Q: What does ML-DFT (r2SCAN) give for triclinic Mg6O12Sn (space group P1)?
A: The formation energy is -2.02 eV atom⁻¹.

Q: What does ML-DFT (r2SCAN) give for monoclinic Ba12Ga5In (space group C2/m)?
A: The formation energy is -0.31 eV atom⁻¹.